Surrogate-model predictions:

When orthorhombic Rb2Tl2HgMn5Te8 [Pba2, #32] is calculated with ML-r2SCAN+rVV10, the bulk modulus is 22.1 GPa.
We ran ML-r²SCAN on a monoclinic CoBiSe(20-1) slab [P2/m, #10] and found that its workfunction is 4.41 eV.
We ran ML-r2SCAN+U on a neutral O monovacancy in triclinic Cu4V5O10 [P-1, #2] (O-rich limit) and found that its E_f is 4.49 eV.
When the (010) surface of Te3Fe2Si3 [Cmcm] is calculated with ML-r²SCAN, the workfunction is 4.56 eV.